Machine-learning estimates, not calculations

estimated HSE06 predicts that Re in place of one Hf atom paired with Te replacing an O atom in polar orthorhombic HfO2 has an equilibrium binding energy at the host's own trapped hole's level of -2.58 eV.